| crystal | space group | theory | remark | result |
|---|---|---|---|---|
| amorphous Ta$_{2}$O$_{5}$-BaO-TeO$_{2}$ (molar ratio 28.2:50:21.8) | - | ML-r2SCAN with HSE06's shift | a learned potential made the glass; this method failed a lab check | estimated Tauc gap 4.50 eV |
| IrP₂O₆F | P6̄ | ML-HSE06 | - | electronic dielectric constant 2.82 |
| Ga₂Ni₃Tb | P6/mmm | ML-r²SCAN | - | unscreened plasma frequency 4.69 eV |
| Zr2GaN | P63/mmc | ML-r²SCAN | - | direction-averaged coefficient of linear thermal expansion (CLTE) at room temperature 8.0 ppm/K |